Machine-learning estimates, not calculations

- o-hafnium dioxide [Pca2<sub>1</sub>, no. 29], Br<sub>O</sub>–N<sub>O</sub> center: surrogate HSE06 (remark: shallow levels aren't counted) transition level above valence band (+4/+2) 1.48 eV
- wurtzite ZnO [P63mc], O on Zn's site next to Y on Zn's site: ML-predicted HSE06 (remark: shallow levels aren't counted) transition level above valence band (0/-1) 2.03 eV
- cubic yttrium(III) oxide, Cd<sub>Y</sub>–Zn<sub>Y</sub> center: ML-estimated HSE06 (remark: shallow levels aren't counted) transition level above valence band (-1/-2) 1.53 eV
- diamond (carbon), Ca<sub>C</sub>–Ge<sub>C</sub> center: estimated HSE06 (remark: shallow levels aren't counted) transition level above valence band (+2/+1) 0.55 eV
- beta-gallia, I<sub>O</sub>–F<sub>i</sub> center: surrogate HSE06 (remark: shallow levels aren't counted) transition level above valence band (+3/+2) 0.3 eV
- HfSiO4 [I41/amd], Al on Hf's site next to a vacancy of Hf: estimated HSE06 (remark: shallow levels aren't counted) transition level above valence band (0/-1) 1.3 eV
- θ-Al2O3 [C2/m], Fe on Al's site next to interstitial Ni: ML-predicted HSE06 (remark: shallow levels aren't counted) transition level above valence band (+3/+2) 0.18 eV
- 4H-carborundum, Bi<sub>Si</sub>–Sc<sub>Si</sub> center: surrogate HSE06 (remark: shallow levels aren't counted) transition level above valence band (0/-2) 2.77 eV
- beta-trisilicon tetranitride [P6<sub>3</sub>/m, no. 176], Hf<sub>Si</sub>–V<sub>Si</sub> center: ML-predicted HSE06 (remark: shallow levels aren't counted) transition level above valence band (+1/0) 0.12 eV
- wurtzite GaN [P63mc], Ag on Ga's site next to C on N's site: ML-HSE06 (remark: shallow levels aren't counted) transition level above valence band (+2/+1) 1.04 eV
- rhombohedral lanthanum aluminum oxide [R-3c, no. 167], Mg<sub>Al</sub>–Si<sub>O</sub> center: ML-HSE06 (remark: shallow levels aren't counted) transition level above valence band (+5/+3) 2.23 eV
- ZrSiO<sub>4</sub> (zirconium(IV) silicate) [I4<sub>1</sub>/amd, no. 141], Li<sub>Si</sub>–Sc<sub>Zr</sub> center: ML-HSE06 (remark: shallow levels aren't counted) transition level above valence band (-1/-2) 1.91 eV